About these data: all values are estimated by a machine-learned model of the named method and are neither calculated nor measured. Some random noise has been added.

With ML-r2SCAN, the segregation energy (final minus initial energy as the dopant leaves the semiconductor interior for the best interface site) for one In atom in place of a host Si atom at the boundary between SiGe(001) and a film of CaSi (remark: an idealized interface) is about -0.82 eV.
The entry for a single Sc interstitial at the interface between Ni3Ge and Si(110) (remark: an idealized interface) records the ML-r2SCAN interface segregation energy as about -2.8 eV.
The table lists the ML-r2SCAN energy of segregation (dopant at the optimal interface site minus dopant in the semiconductor) for Al on the Si sublattice at the buried interface of amorphous Y2Zr2O7-covered Si3Ge(001) (remark: an idealized interface; a learned potential made the glass) as -1.0 eV.
Turning to substitutional Mg on the Si site at the interface that Si(001) forms with Y5Ge3 (remark: an idealized interface), the ML-r2SCAN segregation energy (best interface site versus semiconductor bulk, negative values favour pile-up) amounts to -2.9 eV.
If ML-r2SCAN is used for an extra Ta atom between lattice sites at the interface of YC2 (relaxed from COD 1532420) on Si(110) (remark: an idealized interface), the resulting interface segregation energy (referenced to the dopant inside the semiconductor, negative if the best interface site attracts it) is -2.2 eV.
Note on the Te_Si substitutional defect at the interface of Si(001) with an overlayer of amorphous Al0.6Si0.4O1.7 (remark: an idealized interface; a learned potential made the glass): dopant segregation energy (positive if the dopant prefers the semiconductor interior to every interface site) with ML-r2SCAN is -1.0 eV.
Question: For Nb at an interstitial site at an interface site in the Hf2Ga3/Ge(111) stack (remark: an idealized interface), what is the best-site segregation energy (interface minus semiconductor interior) in ML-r2SCAN? Answer: about -3.5 eV.
Based on ML-r2SCAN, the interface segregation energy (lowest-energy interface site minus semiconductor bulk site) for Mg on a host lattice site at the interface of amorphous Ga2O3 on Ge(001) (remark: an idealized interface; a learned potential made the glass) is estimated at -2.7 eV.
ML-r2SCAN predicts the segregation energy for the Co/Si(001) heterointerface hosting interstitial O (remark: an idealized interface) to be -0.8 eV.
As for one Pt atom in an interstitial position at the amorphous Mg0.8Al0.2O1.1/Si(001) interface (remark: an idealized interface; a learned potential made the glass), the segregation energy with ML-r2SCAN comes out at -0.31 eV.
Within ML-r2SCAN, the segregation energy (best interface site versus semiconductor bulk, negative values favour pile-up) for the Sc_i defect at the interface of Si(001) with an overlayer of Cu (remark: an idealized interface) comes to about -2.0 eV.
Note that the ML-r2SCAN best-site segregation energy (interface minus semiconductor interior) for Zn occupying one Si site at the plane of contact between Hf2Au and Si(110) (remark: an idealized interface) is -1.6 eV.
